| crystal | space group | system | functional | result |
|---|---|---|---|---|
| LiCuAl2O4 | I-4 | - | ML-hybrid DFT (HSE06) | electronic permittivity 3.06 |
| BaFeBO4 | P21/c | - | ML-hybrid DFT (HSE06) | estimated band gap 4.15 eV |
| Sr2Si5N8 | Pnma | absolute temperature 300 K | ML-DFT (r2SCAN) | isotopically pure lattice thermal conductivity 6.4 W/(m K) |
| Hf2IrB2 | P4/mbm | (111) slab | ML-RPBE | adsorption energy of H by RPBE -0.84 eV |